ML-r2SCAN on a learned potential's paths gives H migration by the interstitial mechanism in C7H8Cl2O4 (space group C2) (charge: 1, path: the easiest) an activation barrier for hopping of 0.4 eV. an ML model of the study of a defect (r2SCAN+rVV10, against HSE06's band edges) predicts that the N_O defect in TiSnO3 (space group R-3) (remark: further charges may be stable) has a ΔHf of the defect at EF = E_VBM + Eg/2 in its most favorable growth limit of 1.3 eV. ML-r2SCAN gives the (100) surface plane of Sc2Fe (space group I4/mmm) a surface formation energy of 1.3 J/m². ML-r2SCAN gives Ga9SiAg3Sn2Se21 (space group P63) (remark: without LO-TO splitting) a highest-frequency Γ mode without LO–TO splitting of 380 cm^-1. ML-r2SCAN predicts that Na2Ta3AgO9 (space group R-3) has an ε∞ (r2SCAN) of 4.7. ML-r2SCAN predicts that HfNi4Pt (space group Cmmm) has a ΔHf of -0.5 eV/atom. an ML model of a dielectric-dependent hybrid + spin-orbit coupling predicts that β-In0.5Al0.5GaO3/β-Ga1.75Al0.25O3, strained to β-Al1.25In0.5Ga0.25O3 (001) (remark: this method failed a lab check) has a conduction-band offset (β-Al0.25Ga1.75O3 minus β-Al0.5In0.5GaO3) of 0.2 eV. ML-r2SCAN+rVV10 gives the (0001) surface plane of LuThZrVGe4 (space group R-3) a surface formation energy of 1.6 J/m². an ML model of a dielectric-dependent hybrid + spin-orbit coupling gives Na0.5K0.5TaO3/PbTiO3, strained to AgNb0.75Sb0.25O3 (001) (remark: this method failed a lab check) a conduction-band offset (PbTiO3 minus K0.5Na0.5TaO3) of -0.2 eV. ML-r2SCAN predicts that Al5NiMo7Rh3N15 (space group R3m) has a ΔHf of -0.8 eV/atom. ML-HSE06 + spin-orbit coupling gives Al0.3125In0.6875As/In0.75Al0.1875Ga0.0625As0.75Sb0.25, strained to In0.875Al0.125As (001) (remark: this method failed a lab check) a valence-band offset (In0.6875Al0.3125As minus In0.75Al0.1875Ga0.0625As0.75Sb0.25) of -0.3 eV. ML-r2SCAN+rVV10 predicts that amorphous S52Zn40In8 oxide (remark: a learned potential made the glass) has a Young's modulus E of 53 GPa. ML-r2SCAN with HSE06 band edges predicts that Mo on V's site in LaV3O9 (space group P21/m) (remark: further charges may be stable) has a transition level ε(0/+) measured from the VBM of 3.2 eV. ML-HSE06 + spin-orbit coupling gives Ga0.4375Al0.5625As/Al0.75In0.25P, strained to GaAs0.25P0.75 (110) (remark: this method failed a lab check) a valence-band offset (Al0.5625Ga0.4375As minus In0.25Al0.75P) of 0.7 eV. ML-r2SCAN+U predicts that CeTi2O5 (space group P-1) has an electron effective mass m* of 4 m_0. ML-r2SCAN gives FeBa on amorphous Al2O3 (remark: a learned potential made the glass) an unrelaxed interfacial separation energy per unit area of 2.0 J/m². ML-PBEsol predicts that the (001) surface plane of GaMo (space group Cm) has an electron work function of 4.5 eV. an ML model of the study of a defect (r2SCAN+rVV10, against HSE06's band edges, with one trapped carrier's self-interaction removed) predicts that Si on P's site in SnP2N4 (space group Pna21) (remark: further charges may be stable) has a ΔHf of the defect at EF = E_VBM + Eg/2 in its most favorable growth limit of 0.4 eV. ML-r2SCAN predicts that the (101) surface plane of HfCu2Si (space group I4/mmm) has a surface formation energy of 1.7 J/m². ML-r2SCAN+rVV10 with HSE06 band edges predicts that Bi (0001) bonded to BeAl2O4 (101) has a barrier height ΦBn of 5.0 eV. ML-r2SCAN gives YMn2Co2Al2Ge2 (space group I4mm) a modulus of rigidity (G) of 71 GPa. ML-r2SCAN predicts that ErCl2 (space group R3m) has a ΔHf of -2.4 eV/atom. ML-r2SCAN gives BaAlGe3 (space group Fmm2) a modulus of rigidity (G) of 26 GPa. ML-HSE06 predicts that CsZnSb (space group I4/mmm) has a predicted band gap Eg of 0.7 eV.